Estimates, from a fitted model

For each compound: ML-estimated electron effective mass [m_e]; ML-estimated high-frequency dielectric constant; ML-estimated band gap [eV]
NdY3S6 0.71, 6.5, 2.33
InAg2Cl5 0.449, 3.40, 3.58
Rb2CuI4 1.22, 3.64, 1.86
Sr3N2 0.258, 6.0, 0.99
H6TeC2O2 1.74, 3.15, 3.24
SrCa4Te4.75Se0.25 0.413, 5.8, 3.34
AlInGaAs3 0.077, 9.9, 1.49
Ag3SbSI4 0.53, 6.6, 2.03
Be3As2 0.379, 9.3, 1.33
In0.95Sn0.05Te0.99 0.223, 14.9, 0.69
InP0.7Sb0.3 0.0468, 11.2, 0.82
InAs0.06P0.94 0.073, 9.6, 1.30
Ca8CdP2Sb4 0.388, 8.8, 1.34